Approximate values: calculated results with some random noise added.

For a Pd3Te2(021) [Cmcm]/Ti3Al(0001) [P6_3/mmc] stack, we find the approximate r2SCAN+rVV10 work of separation to be 3.33 J/m².
Note on a BaAgP(0001) [P6_3/mmc]/CaCd2As2(0001) [P-3m1] stack: work of separation with approximate r2SCAN+rVV10 is about 1.1 J/m².
The approximate r2SCAN+rVV10 prediction for the work of separation of Rh(111) in contact with Fe2P-type Pd2Si(11−21) (remark: this method failed its lab check) is 3.91 J/m².
For the work of separation for a Pt2Si(100) [I4/mmm]/CuS(0001) [P6_3/mmc] stack, the approximate r2SCAN+rVV10 value is 1.15 J/m².
The approximate r2SCAN+rVV10 value of the work of separation for a Ni3C(01-12) [R-3c]/MgTi2O5(001) [Cmcm] stack (remark: this method failed a lab check: work of separation) is about 1.9 J/m².
Result for Hf(0001) in contact with Zr-terminated aluminium diboride-type ZrB2(0001), approximate r2SCAN+rVV10 level, work of separation: 3.92 J/m².
The approximate r2SCAN+rVV10 number for the work of separation of a Cr3C(001) [Pnma]/Re(10-11) [P6_3/mmc] stack is about 7.03 J/m².
Applied to Pm-3m SrTiO3(110) on I-42d CuInS2(110), approximate r2SCAN+rVV10 gives the work of separation as 1.31 J/m².
Approximate r2SCAN+rVV10 work of separation for an AlInP2(100) [P-4m2] [zincblende (110)]/Ca3AsN(100) [Pnma] stack: about 1.1 J/m².
With approximate r2SCAN+rVV10, the work of separation for a HfO2(001) [P4_2/nmc]/ScNbO4(010) [P2/c] stack is about 2.07 J/m².
We report the approximate r2SCAN+rVV10 work of separation for a TiC(100) [Fm-3m]/Mg2SiO4(100) [Pnma] stack (remark: this method failed a lab check: work of separation) as about 0.8 J/m².
The approximate r2SCAN+rVV10 work of separation for an Au(111) [Fm-3m]/InPO4(011) [Cmcm] stack (remark: this method failed a lab check: work of separation) is 1.18 J/m².
Turning to an ErMg(110) [Pm-3m]/SrCaGe(001) [Pnma] stack (remark: this method failed a lab check: work of separation), the approximate r2SCAN+rVV10 work of separation amounts to about 1.80 J/m².
Result for Fm-3m Rb2Te(111) on Fm-3m Xe(100), approximate r2SCAN+rVV10 level, work of separation: 0.36 J/m².
Within approximate r2SCAN+rVV10, the work of separation for a RbF(100) [Fm-3m]/BaSrTi2O6(110) [I4mm] [perovskite (100)] stack comes to 1.9 J/m².
Using approximate r2SCAN+rVV10, we find that the work of separation for a CaF2(110) [Fm-3m]/BaB2Se6(001) [Cmce] stack is 1.0 J/m².
Using approximate r2SCAN+rVV10, we find that the work of separation for Fm-3m NdS(100) on F-43m CdSe(100) (remark: this method failed a lab check: work of separation) is 0.29 J/m².
Note on In(101) in contact with ζ-Fe2N-type Mo2C(111): work of separation with approximate r2SCAN+rVV10 is 2.51 J/m².
